Learned estimates of DFT results for known or invented materials.

crystalline Ag3Ti on ZrO2, interfacial oxygen 2 nm⁻²
functional: ML-DFT (r2SCAN)
remark: a learned potential made the glass; this method failed a lab check
effective work function: 3.99 eV

Fe3Y on amorphous ZrO2
functional: ML-DFT (r2SCAN)
remark: a learned potential made the glass; this method failed a lab check
effective work function: 3.64 eV

Ni2Ga3/AlSb(001)
functional: ML-r2SCAN with HSE06 band edges
remark: this method failed a lab check
electron barrier: 0.95 eV

LGSe (space group Fd-3m)
functional: ML-hybrid DFT (HSE06)
predicted band gap: 1.23 eV

NbH2/diamond(100)
functional: ML-r2SCAN with HSE06 band edges
remark: this method failed a lab check
electron barrier: 4.18 eV

Ca8La15InO32 (space group R-3m), (01-18) slab
functional: ML-DFT (r2SCAN)
surface energy: 0.89 J/m²

Nb3Rh/ZnO(0001)
functional: ML-r2SCAN with HSE06 band edges
remark: this method failed a lab check
electron barrier: -0.66 eV

Sm2Pt2O7 (space group R-3m)
functional: ML-r2SCAN, quasi-harmonic to first order
mean linear thermal expansion at 300 K by r2SCAN: 6.0 10⁻⁶/K